Q: What does ML-r2SCAN give for a (111)-oriented surface of NbInSr₂O₆ in Fm3̄m, #225?
A: The surface energy is 1.53 J/m².

Task: estimate the ML-r2SCAN result for a (001)-oriented surface of TeO₂ in P1̄, #2 (from the bulk band edges).
Answer: ionization energy 6.03 eV

Q: What does ML-r²SCAN+rVV10 with HSE06 band edges give for α-Ta(110) on top of rhombohedral RbHoSe₂(101̄4), lattice match 2 (remark: this method failed a lab check; 4f levels left out)?
A: The electron barrier is 0.34 eV.

Task: estimate the ML-r2SCAN result for Sc3SbS2 in P-3m1.
Answer: plasma frequency 3.58 eV